GdSiO4 (Pnc2); ML-r2SCAN+U and HSE06; hydrostatic d coefficient magnitude 1.30 pC/N
Ca2Co3O8 (P63mc); ML-r2SCAN+U and HSE06; hydrostatic d coefficient magnitude 0.65 pC/N
ZrOSe (P213); ML-r²SCAN; hydrostatic d coefficient magnitude 0.17 pC/N
NaNbN2 (Pna21); ML-r²SCAN; hydrostatic d coefficient magnitude 13.29 pC/N
CsTlCaBr6 (P312); ML-r2SCAN+rVV10 and r2SCAN; hydrostatic d coefficient magnitude 0.54 pC/N
ZnSiAsSb (P1); ML-r²SCAN; hydrostatic d coefficient magnitude 0.82 pC/N
AlBeNa4Ge4O12Cl (I-4); ML-r²SCAN; hydrostatic d coefficient magnitude 0.01 pC/N
Cu2MnZrS4 (I-42m); ML-r²SCAN; hydrostatic d coefficient magnitude 0.07 pC/N
Mg2PO5 (Pna2_1); ML-PBEsol+U; hydrostatic d coefficient magnitude 1.15 pC/N
InPdNb (F-43m); ML-r²SCAN; hydrostatic d coefficient magnitude 0.07 pC/N
Mg2SrBa3Si4O14 (Cm); ML-r²SCAN; hydrostatic d coefficient magnitude 0.33 pC/N
MnNiBa2O6 (P312); ML-r2SCAN+U and HSE06; hydrostatic d coefficient magnitude 1.36 pC/N
La3Mg3SiAgSe3S7 (P2_1); ML-r²SCAN; hydrostatic d coefficient magnitude 2.66 pC/N
AlMg2AgS4 (I-42m); ML-r2SCAN and HSE06; hydrostatic d coefficient magnitude 0.01 pC/N
Cr2ZnGeSe6 (R3); ML-r2SCAN+U and HSE06; hydrostatic d coefficient magnitude 2.50 pC/N
As (P3121); ML-r2SCAN+rVV10 and r2SCAN; hydrostatic d coefficient magnitude 1.76 pC/N
Sr12SiGe5N8 (Cc); ML-r²SCAN; hydrostatic d coefficient magnitude 3.14 pC/N
AlGd3O6 (Cmc2_1); ML-r2SCAN and HSE06; hydrostatic d coefficient magnitude 0.70 pC/N
Be3Si2As3CS3 (R3m); ML-r²SCAN; hydrostatic d coefficient magnitude 1.07 pC/N
BiInNi2Zr2 (I-42d); ML-r²SCAN; hydrostatic d coefficient magnitude 0.00 pC/N
CrAlSe3 (Cmc2_1); ML-r2SCAN+rVV10 and PBEsol+U; hydrostatic d coefficient magnitude 1.30 pC/N
Sr2MnTi2O7 (P-421m); ML-r2SCAN+U and HSE06; hydrostatic d coefficient magnitude 0.03 pC/N
KErP4O12 (P4122); ML-r²SCAN; hydrostatic d coefficient magnitude 0.00 pC/N
CaSiN2 (I-42d); ML-r²SCAN; hydrostatic d coefficient magnitude 0.00 pC/N
Al2CuSnS4 (I-42m); ML-r²SCAN; hydrostatic d coefficient magnitude 0.34 pC/N
CdAl2TeSe3 (P1); ML-r2SCAN+rVV10 and r2SCAN; hydrostatic d coefficient magnitude 0.42 pC/N
ScCsP2O7 (P2_1); ML-r²SCAN; hydrostatic d coefficient magnitude 1.75 pC/N
Na4Ga3Si3O12Br (Cc); ML-r²SCAN; hydrostatic d coefficient magnitude 0.55 pC/N
Lu2Ge2O7 (P4_12_12); ML-r²SCAN; hydrostatic d coefficient magnitude 0.00 pC/N
Al4B6Se15 (R3); ML-r²SCAN; hydrostatic d coefficient magnitude 1.30 pC/N
Mg5Te4S (P3m1); ML-r2SCAN+rVV10 and r2SCAN; hydrostatic d coefficient magnitude 1.07 pC/N
Hf3O3N2 (Cm); ML-r²SCAN; hydrostatic d coefficient magnitude 1.48 pC/N